Surrogate-model predictions

zinc-blende InP (space group F-43m), As on In's site next to interstitial Fe by ML-predicted HSE06 hybrid DFT → binding energy (positive if they attract) (between neutral defects) 0.58 eV
zinc-blende GaAs (space group F-43m), In on Ga's site next to Sr on Ga's site by estimated HSE06 hybrid DFT → binding energy (positive if they attract) (between neutral defects) 0.02 eV
bixbyite indium sesquioxide (space group Ia-3), defect pair of antisite In on the O sublattice and O-site F by surrogate HSE06 hybrid DFT → binding energy (positive if they attract) (Fermi level at mid-gap) -0.62 eV
cubic boron nitride (space group F-43m), defect pair of N-site As and B-site Al by ML-predicted HSE06 hybrid DFT → binding energy (positive if they attract) (Al_B(0) + As_N(0) → Al_B–As_N(0)) -0.85 eV
C (space group Fd-3m), B on C's site next to Se on C's site by estimated HSE06 hybrid DFT → binding energy (positive if they attract) (Fermi level at the valence band's top) 2.94 eV
cubic boron monoarsenide, defect pair of a Ni interstitial and B-site Re by estimated HSE06 hybrid DFT → binding energy (positive if they attract) (Re_B(+1) + Ni_i(0) → Re_B–Ni_i(+1)) 0.29 eV
zinc-blende gallium(III) antimonide (space group F-43m), defect pair of Ga-site Si and Sb-site S by ML-estimated HSE06 hybrid DFT → binding energy (positive if they attract) (S_Sb(-1) + Si_Ga(+1) → S_Sb–Si_Ga(0)) 0.55 eV
beta-trisilicon tetranitride, defect pair of Si-site Sr and N-site C by surrogate HSE06 hybrid DFT → binding energy (positive if they attract) (between neutral defects) 1.59 eV
monoclinic hafnium zirconate (space group Pc), defect pair of Hf-site W and Zr-site Fe, alloy in an ordered configuration by estimated HSE06 hybrid DFT → binding energy (positive if they attract) (Fe_Zr(0) + W_Hf(+2) → Fe_Zr–W_Hf(+2)) 0.18 eV
α-tin(II) oxide (space group P4/nmm), defect pair of Sn-site Ta and Sn-site Na by ML-HSE06 hybrid DFT → binding energy (positive if they attract) (Fermi level at the conduction band's bottom) 0.31 eV
ceria (CeO2) (space group Fm-3m), Cu on Ce's site next to P on O's site by surrogate HSE06 hybrid DFT → binding energy (positive if they attract) (Cu_Ce(-1) + P_O(+7) → Cu_Ce–P_O(+6)) 3.11 eV
baddeleyite-type hafnium dioxide, defect pair of a Cu interstitial and antisite Hf on the O sublattice by estimated HSE06 hybrid DFT → binding energy (positive if they attract) (between neutral defects) 1.73 eV
argutite (germanium oxide), defect pair of a Ge-site vacancy and Ge-site Be by ML-HSE06 hybrid DFT → binding energy (positive if they attract) (Be_Ge(-2) + v_Ge(0) → Be_Ge–v_Ge(-2)) 0.79 eV
4H-SiC (space group P63mc), Bi on C's site next to interstitial vanadium (V, which isn't a vacancy) by ML-HSE06 hybrid DFT → binding energy (positive if they attract) (Bi_C(+1) + vanadium_i(+1) → Bi_C–vanadium_i(+2)) 0.28 eV
beta-Ga2O3 (space group C2/m), In on Ga's site next to Li on Ga's site by ML-estimated HSE06 hybrid DFT → binding energy (positive if they attract) (In_Ga(0) + Li_Ga(0) → In_Ga–Li_Ga(0)) 0.08 eV
diamond cubic elemental silicon, defect pair of Pd on a lattice site and Ga on a lattice site by ML-HSE06 hybrid DFT → binding energy (positive if they attract) (Fermi level at mid-gap) 0.59 eV
theta-Al2O3 (space group C2/m), F on O's site next to interstitial Li by ML-predicted HSE06 hybrid DFT → binding energy (positive if they attract) (F_O(+1) + Li_i(+1) → F_O–Li_i(+2)) -0.56 eV
monoclinic indium gallium zinc oxide (space group P2/m), defect pair of O-site N and Zn-site Mn, alloy in an ordered configuration by ML-estimated HSE06 hybrid DFT → binding energy (positive if they attract) (Fermi level at the conduction band's bottom) -0.03 eV
tetragonal strontium titanium oxide (space group I4/mcm), defect pair of Ti-site Mg and Sr-site Li by ML-estimated HSE06 hybrid DFT → binding energy (positive if they attract) (Li_Sr(-1) + Mg_Ti(-2) → Li_Sr–Mg_Ti(-3)) -0.1 eV
diamond-cubic Ge (space group Fd-3m), Au on Ge's site next to interstitial Ni by ML-predicted HSE06 hybrid DFT → binding energy (positive if they attract) (Fermi level at the conduction band's bottom) 0.55 eV
zinc-blende cadmium(II) telluride (space group F-43m), defect pair of Cd-site Sn and Te-site I by surrogate HSE06 hybrid DFT → binding energy (positive if they attract) (Fermi level at mid-gap) 0.07 eV
wurtzite zinc monoxide, defect pair of a Fe interstitial and Zn-site C by ML-estimated HSE06 hybrid DFT → binding energy (positive if they attract) (C_Zn(+1) + Fe_i(+1) → C_Zn–Fe_i(+2)) 1.45 eV
wurtzite gallium mononitride, defect pair of interstitial Ga and Ga-site Li by ML-predicted HSE06 hybrid DFT → binding energy (positive if they attract) (Li_Ga(-2) + Ga_i(+3) → Li_Ga–Ga_i(+1)) 5.58 eV
wurtzite beryllium monoxide, defect pair of a Ni interstitial and Be-site Ga by ML-predicted HSE06 hybrid DFT → binding energy (positive if they attract) (Ga_Be(-1) + Ni_i(-2) → Ga_Be–Ni_i(-3)) 0.96 eV